Neural-network predictions for real and hypothetical materials (not calculations):

ML-r2SCAN with HSE06 band edges run on CsLuSi2Sn2Te10 in C2/c, V_Si, Δμ at the growth limit of lowest defect ΔH_f (remark: further charges may be stable) finished: formation energy with the Fermi level at midgap = 1.24 eV
ML-r2SCAN with HSE06 band edges run on silver metavanadate (AgVO3) in R-3, antisite vanadium on the Ag sublattice, Δμ at the growth limit of lowest defect ΔH_f (remark: further charges may be stable) finished: formation energy with the Fermi level at midgap = 0.85 eV
ML-r2SCAN+rVV10 with HSE06 band edges run on ordered GeTe0.75S0.25 in R3m, F_Te, Δμ at the growth limit of lowest defect ΔH_f (remark: further charges may be stable) finished: formation energy with the Fermi level at midgap = 1.29 eV
ML-r2SCAN with HSE06 band edges run on gallium tantalate (GaTaO4) in Pnna, V_Ga, Δμ at the growth limit of lowest defect ΔH_f (remark: further charges may be stable) finished: formation energy with the Fermi level at midgap = 2.49 eV
ML-r2SCAN with HSE06 band edges run on Al3LaC3 in P6_3/mmc, V_Al, Δμ at the growth limit of lowest defect ΔH_f (remark: further charges may be stable) finished: formation energy with the Fermi level at midgap = 3.79 eV
an ML model of the study of a defect (r2SCAN, against HSE06's band edges) run on CuTaS3 in Pnma, interstitial P (remark: further charges may be stable) finished: energy of formation of the defect with the Fermi energy at the gap centre, in the growth limit that favours it = 1.88 eV
ML-r2SCAN with HSE06 band edges run on RuBiSe in P2_1/c, F_Se, Δμ at the growth limit of lowest defect ΔH_f (remark: further charges may be stable) finished: formation energy with the Fermi level at midgap = 2.28 eV
ML-r2SCAN+rVV10 with HSE06 band edges run on arsenic pentoxide (As2O5) in Pmmn, V_O, Δμ at the growth limit of lowest defect ΔH_f (remark: further charges may be stable) finished: formation energy with the Fermi level at midgap = 0.51 eV
ML-r2SCAN with HSE06 band edges run on Ag1 As1 Ni1 S3 in No. 19, silver-site thulium, defect formation energy minimized over growth conditions (remark: further charges may be stable) finished: formation energy with the Fermi level at midgap = 2.30 eV
an ML model of the study of a defect (r2SCAN, against HSE06's band edges) run on CdP2 in P43212, Tb on Cd's site (remark: further charges may be stable) finished: energy of formation of the defect with the Fermi energy at the gap centre, in the growth limit that favours it = 1.62 eV
ML-r2SCAN with HSE06 band edges run on BaPbF6 in R-3, Ag on Pb's site, in the growth that favours it most (remark: further charges may be stable) finished: formation energy with the Fermi level at midgap = 1.88 eV
ML-r2SCAN with HSE06 band edges run on Y2Ca3Si3O12 in Ia-3d, P_Si, Δμ at the growth limit of lowest defect ΔH_f (remark: further charges may be stable) finished: formation energy with the Fermi level at midgap = -0.50 eV
ML-r2SCAN with HSE06 band edges run on Na2PuSe2S in C2/m, Al on Se's site, in the growth that favours it most (remark: further charges may be stable) finished: formation energy with the Fermi level at midgap = 2.36 eV
an ML model of the study of a defect (r2SCAN+rVV10, against HSE06's band edges) run on CdLi2GeTe2S2 in C2, Fe_i (remark: further charges may be stable) finished: energy of formation of the defect with the Fermi energy at the gap centre, in the growth limit that favours it = 1.91 eV
ML-r2SCAN with HSE06 band edges run on FeGa7O12 in P-1, Fe_Ga, Δμ at the growth limit of lowest defect ΔH_f (remark: further charges may be stable) finished: formation energy with the Fermi level at midgap = 0.31 eV
ML-r2SCAN with HSE06 band edges run on CrErO4I in P4bm, Te_I, Δμ at the growth limit of lowest defect ΔH_f (remark: further charges may be stable) finished: formation energy with the Fermi level at midgap = 1.44 eV